Crystal & Space group & Theory & Result \\
\hline
K2LaCeTe2S2 & R3m & ML-r2SCAN+rVV10 & effective mass (holes) 25 m0 \\
K2BaMnV2O8 & P1, #1 & ML-r2SCAN+U & effective mass (holes) 14 m0 \\
NaGa(SO4)2 & C2/m, #12 & ML-r²SCAN & effective mass (holes) 2.6 m0 \\
LiTaF6 & R-3, #148 & ML-r2SCAN+rVV10, averaged at 300 K & average effective mass of holes 14 m0 \\
Ca4Ge4O11 & P1 & ML-r²SCAN & effective mass (holes) 1.3 m0 \\
SnMo2O5 & C2/c & ML-r²SCAN & effective mass (holes) 3.2 m0 \\
KAlH4 & P21/c, #14 & ML-r²SCAN & effective mass (holes) 2.5 m0 \\
TmAs5O14 & C2/c, #15 & ML-r²SCAN & effective mass (holes) 6 m0 \\
Sr2As2O7 & C2/m, #12 & ML-r²SCAN & effective mass (holes) 3 m0 \\
C13H17NOS & P-1, #2 & ML-r²SCAN & effective mass (holes) 10 m0 \\
Tl2Ti4O9 & C2/m, #12 & ML-r2SCAN+rVV10 & effective mass (holes) 3 m0 \\
MgAs2O6 & C2/c, #15 & ML-r²SCAN & effective mass (holes) 3.0 m0 \\
Mg3Be3P8 & P42/nmc & ML-r²SCAN & effective mass (holes) 0.7 m0 \\
AlSbAs & P21/c, #14 & ML-r²SCAN & effective mass (holes) 0.4 m0 \\
Cs2WOCl5 & I4mm, #107 & ML-r2SCAN+U & effective mass (holes) 12 m0 \\
ordered K0.75Rb0.25RhSe2 & I-43m, #217 & ML-r²SCAN & effective mass (holes) 3.2 m0 \\